Machine-learning estimates, not calculations

C in Fd-3m, migration of interstitial iodine, diamond-cubic, charge -1
functional: ML-predicted r2SCAN
migration barrier: 5.82 eV

SiO2 in P3221, migration of interstitial Ga, α-quartz, charge +1
functional: surrogate HSE06
hopping barrier for long-range diffusion: 0.42 eV

SiC in F-43m, vacancy-mediated Mn_Si (V_Si partner) in charge state -2, 3C
functional: ML-HSE06
migration barrier: 3.95 eV

monoclinic ZrO2, Zn(i)^0
functional: ML-r2SCAN
migration enthalpy: 2.2 eV

zinc-blende GaAs, C_As + V_As complex carrying total charge +2
functional: ML-predicted HSE06
long-range migration barrier: 2.35 eV

TiO2, Ni in interstitial configuration in the +4 charge state, anatase
functional: ML-predicted HSE06
diffusion barrier: 1.07 eV

HfO2 in Pca21, 0 state of mobile interstitial S, polar orthorhombic
functional: ML-HSE06
kinetic barrier to long-range diffusion: 1.02 eV

hafnon, HfSiO4, Ag_int with charge +2
functional: surrogate r2SCAN
migration energy: 0.29 eV

Si, Nb on the Si site paired with a Si vacancy [-1], diamond-cubic
functional: ML-predicted r2SCAN
energy barrier for diffusion (excluding formation): 2.15 eV

Al2O3, Ru in interstitial configuration, q = +2, θ-phase
functional: estimated r2SCAN
long-range migration barrier: 1.4 eV

bulk 2H-WSe2, interstitial F in charge state +1
functional: ML-predicted r2SCAN
long-range migration barrier: 1.32 eV

Cu2O in Pn-3m, +2 state of mobile interstitial Be, cuprite
functional: estimated HSE06
long-range migration barrier: 0.66 eV